| crystal | space group | theory | remark | highest-frequency Γ mode without LO–TO splitting [cm-1] |
|---|---|---|---|---|
| MgNbAu2Bi2 | I-42d | ML-r2SCAN meta-GGA | without LO-TO splitting | 206 |
| rhombohedral ordered Mg2Si0.5Ge0.5 | R-3m, No. 166 | ML-r2SCAN meta-GGA | without LO-TO splitting | 302 |
| Ba7Ca3SnAsS6O40 | R3 | ML-r2SCAN meta-GGA | without LO-TO splitting | 1107 |
| hexagonal Ga2AsN | P6_3mc, No. 186 | ML-r2SCAN meta-GGA | without LO-TO splitting | 546 |
| tetragonal Ba4As2O | I4/mmm, No. 139 | ML-DFT (PBEsol) | without LO-TO splitting | 267 |
| NbSbO4 | Cm | ML-r2SCAN+U | without LO-TO splitting | 889 |
| TiPuO4 | P21/c | ML-r2SCANh | without LO-TO splitting | 739 |
| monoclinic ordered CaSe0.25S0.75 | P2/c, No. 13 | ML-r2SCAN meta-GGA | without LO-TO splitting | 285 |
| rhombohedral ScSi2B2PtNO9 | R32, No. 155 | ML-PBEsol+U | without LO-TO splitting | 1346 |
| monoclinic ordered ZnSe0.5S0.5 | P2_1/m, No. 11 | ML-r2SCAN+rVV10 | without LO-TO splitting | 323 |
| tetragonal BiAu2Ca2 | P4/mbm, No. 127 | ML-r2SCAN meta-GGA | without LO-TO splitting | 180 |
| chalcopyrite SnMgP2 | - | ML-r2SCAN meta-GGA | without LO-TO splitting | 363 |
| Sr3ScCoO6 | C2/c | ML-r2SCAN+U | without LO-TO splitting | 593 |
| rhombohedral Be3Ta | R-3m, No. 166 | ML-r2SCAN meta-GGA | without LO-TO splitting | 735 |
| Mn2HfO6 | I212121 | ML-r2SCAN+U | without LO-TO splitting | 779 |
| tetragonal Ti2SrBa2O7 | I4mm, No. 107 | ML-r2SCAN meta-GGA | without LO-TO splitting | 665 |
| rhombohedral Pd2CaSr7O12 | R32, No. 155 | ML-r2SCAN meta-GGA | without LO-TO splitting | 553 |
| monoclinic Al7KSi2F30 | C2/c, No. 15 | ML-r2SCAN meta-GGA | without LO-TO splitting | 884 |
| PoPd4SO12 | R-3m | ML-HSE06 hybrid DFT | without LO-TO splitting | 861 |
| triclinic Pb9FeTaO16 | P-1, No. 2 | ML-HSEsol | without LO-TO splitting | 731 |
| trigonal NbZrSi2 | P3m1, No. 156 | ML-r2SCAN meta-GGA | without LO-TO splitting | 414 |
| monoclinic WHfNa2N4 | Pc, No. 7 | ML-r2SCAN meta-GGA | without LO-TO splitting | 950 |
| triclinic Zn3MgK8O8 | P-1, No. 2 | ML-r2SCAN meta-GGA | without LO-TO splitting | 606 |
| Ca9Nb2BO18 | P21/c | ML-r2SCAN+U | without LO-TO splitting | 1193 |
| HfTiNb2N2O6 | P63/m | ML-HSE06 hybrid DFT | without LO-TO splitting | 922 |
| tetragonal BeK3F5 | I4/mcm, No. 140 | ML-r2SCAN meta-GGA | without LO-TO splitting | 858 |
| monoclinic PdBi2HgO6 | P2/c, No. 13 | ML-r2SCAN meta-GGA | without LO-TO splitting | 627 |
| rhombohedral TiNiO3 | R-3, No. 148 | ML-r2SCAN+U | without LO-TO splitting | 708 |
| monoclinic FeBa2As2O6 | C2/m, No. 12 | ML-r2SCAN+U | without LO-TO splitting | 759 |
| Li6In4Ga8Te27 | C2/m | ML-r2SCAN meta-GGA | without LO-TO splitting | 300 |
| Pd2(OH)3Cl | P21/m | ML-r2SCAN+rVV10 | without LO-TO splitting | 3701 |
| monoclinic GaScLa2O6 | P2_1/c, No. 14 | ML-r2SCAN meta-GGA | without LO-TO splitting | 677 |